Estimates for ideal, clean interfaces

ML-estimated r²SCAN+rVV10 run on face-centered cubic Ni (100) with a C15 YRh2 (100) overlayer finished: work per unit area to separate the interface into two free surfaces = 3.53 J m-2
ML-estimated r²SCAN+rVV10 run on tetragonal Ti5Si4 (101) with a cubic AuZn (100) overlayer finished: work per unit area to separate the interface into two free surfaces = 2.96 J m-2
ML-estimated r²SCAN+rVV10 run on Fm-3m LaMg3(100) on P6/mmm ScB2(0001) finished: work per unit area to separate the interface into two free surfaces = 3.96 J m-2
ML-estimated r²SCAN+rVV10 run on tetragonal Pd4S (110) with a hexagonal WN (10-10) overlayer finished: work per unit area to separate the interface into two free surfaces = 2 J m-2
ML-estimated r²SCAN+rVV10 run on cubic MgPd (100) with a fcc Pt (111) overlayer finished: work per unit area to separate the interface into two free surfaces = 3.74 J m-2
ML-estimated r²SCAN+rVV10 run on Pm-3m YMg(110) on P6/mmm ScB2(10-11) finished: work per unit area to separate the interface into two free surfaces = 2.41 J m-2
ML-estimated r²SCAN+rVV10 run on Cu (111) on top of FeSi-type CoSi (001) (remark: this method has passed no lab check, and failed one on pairs that react) finished: reversible work per unit area to separate the interface into two free surfaces = 3.27 J m-2
ML-estimated r²SCAN+rVV10 run on rhombohedral MgPSe3 (0001) with a rhombohedral Cs2O (0001) overlayer finished: work per unit area to separate the interface into two free surfaces = 0.34 J m-2
ML-estimated r²SCAN+rVV10 run on rhombohedral NaRhO2 (10-14) with a wurtz-kesterite Ag2ZnSiS4 (010) overlayer finished: work per unit area to separate the interface into two free surfaces = 0.95 J m-2
ML-estimated r²SCAN+rVV10 run on Pmmn TaNi3(100) on P63/mcm Nb5N6(10-12) finished: work per unit area to separate the interface into two free surfaces = 3.12 J m-2
ML-estimated r²SCAN+rVV10 run on cubic LuMg (111) with a hexagonal Nb2GaC (0001) overlayer finished: work per unit area to separate the interface into two free surfaces = 3.25 J m-2
ML-estimated r²SCAN+rVV10 run on tetragonal BiOF (001) with a tetragonal NbAs (001) overlayer (remark: this method failed a lab check: work of separation) finished: work per unit area to separate the interface into two free surfaces = 1.61 J m-2
ML-estimated r²SCAN+rVV10 run on tetragonal Zr3Si (100) with a cubic Mo3Ge (100) overlayer finished: work per unit area to separate the interface into two free surfaces = 4.39 J m-2
ML-estimated r²SCAN+rVV10 run on rhombohedral AgScO2 (01-12) with a cubic RbF (100) overlayer finished: work per unit area to separate the interface into two free surfaces = 0.58 J m-2
ML-estimated r²SCAN+rVV10 run on orthorhombic Pd7Se4 (010) with a C49 ZrSi2 (010) overlayer finished: work per unit area to separate the interface into two free surfaces = 3.78 J m-2
ML-estimated r²SCAN+rVV10 run on tetragonal Ba3In2O6 (001) with a tetragonal YPO4 (110) overlayer finished: work per unit area to separate the interface into two free surfaces = 0.72 J m-2
ML-estimated r²SCAN+rVV10 run on rhombohedral KDyS2 (0001) with a β′-TaRu (110) overlayer (remark: this method failed a lab check: work of separation) finished: work per unit area to separate the interface into two free surfaces = 0.4 J m-2
ML-estimated r²SCAN+rVV10 run on Pb (111) on top of C-terminated antiperovskite-type Ti3AlC (111) (remark: this method has passed no lab check, and failed one on pairs that react) finished: reversible work per unit area to separate the interface into two free surfaces = 1.79 J m-2
ML-estimated r²SCAN+rVV10 run on P4/mmm TaRu(101) on P4/mbm Nb3B2(100) finished: work per unit area to separate the interface into two free surfaces = 4.62 J m-2
ML-estimated r²SCAN+rVV10 run on I41/a BaMoO4(001) on Fd-3m Co3O4(100) finished: work per unit area to separate the interface into two free surfaces = 1.46 J m-2
ML-estimated r²SCAN+rVV10 run on hexagonal CuAlO2 (11-20) with a hexagonal Hf (10-10) overlayer (remark: this method failed a lab check: work of separation) finished: work per unit area to separate the interface into two free surfaces = 2.8 J m-2
ML-estimated r²SCAN+rVV10 run on rhombohedral KHoS2 (10-14) with a hexagonal Hf5Ge3 (10-10) overlayer (remark: this method failed a lab check: work of separation) finished: work per unit area to separate the interface into two free surfaces = 1.66 J m-2
ML-estimated r²SCAN+rVV10 run on trigonal Ta2C (0001) with a hexagonal TaB2 (10-11) overlayer finished: work per unit area to separate the interface into two free surfaces = 4.83 J m-2
ML-estimated r²SCAN+rVV10 run on hexagonal Co (10-10) with a hexagonal Re (10-10) overlayer finished: work per unit area to separate the interface into two free surfaces = 4.35 J m-2